Estimates, from a fitted model

ML-estimated melting point [K]
RbSrF3, 1373
FeZn, 1308
MnCo2, 1659
Sr2Re3S6, 1640
CuN, 909
AgSb, 691
Eu0.81Ba0.19O, 2210
ZrCd2, 1315
SSn3O6, 1343
RbSnCl3 (P21/c), 550
Co5As3, 1281
Ga2N6, 739
Re7Ce3, 2105
Y26Ir8Ga9, 1408
Ge3Pd, 820
Sr2InBiSe5, 1235
CrNi3, 1582
KAg, 600
AlOs2 (P6_3/mmc), 2384
CuI2, 649
LiAlS2, 1498
Na8AlO6, 1246
ScSn (Pm-3m), 1725
Ba2B2H3I6Br, 672
Pd5Ge2, 1299
Ag8Te3I2Br18, 585
ScBr3, 1009
CoBO3 (R-3c), 1576
Se0.8Te0.2 (P3_121), 579
ScAgSe2, 1408
C6Br6, 574
Cs3SiCl7, 669